Compound, Space group, Theory, Result
CuGa2Sc2, "C2/m, No. 12", ML-r2SCAN meta-GGA, free-carrier plasma frequency 3.0 eV
Ag2NTa4, "I4/mmm, No. 139", ML-r2SCAN meta-GGA, free-carrier plasma frequency 3.9 eV
NbRhSb, "P-1, No. 2", ML-r2SCAN meta-GGA, ħω_p (r²SCAN) 1.9 eV
ordered Zn8In0.125Ga0.875, "I4/mmm, No. 139", ML-r2SCAN meta-GGA, free-carrier plasma frequency 5.8 eV